Machine-learning estimates:

We ran ML-r2SCAN+U on VCoTeO6 (space group P-1) and found that its formation energy is -1.63 eV per atom. We ran ML-r²SCAN on ScPt6Cu5 (space group P2/m) and found that its formation energy is -0.43 eV per atom. We ran ML-r2SCANh on Nb4Li2O11 (space group #15) and found that its formation energy is -2.85 eV per atom. We ran ML-r2SCAN+rVV10 on As17H17Te23 (space group #1) and found that its formation energy is 0.02 eV per atom. We ran ML-r2SCAN+U+rVV10 on ReSF2 (space group #143) and found that its formation energy is -1.59 eV per atom. When Ga3Au3Li (space group #148) is calculated with ML-r²SCAN, the formation energy is -0.31 eV per atom. We ran ML-r²SCAN on Y12La10Ge3Sb11S2O6 (space group #10) and found that its formation energy is -1.99 eV per atom. When Ta2CaN4 (space group #4) is calculated with ML-r²SCAN, the formation energy is -1.32 eV per atom.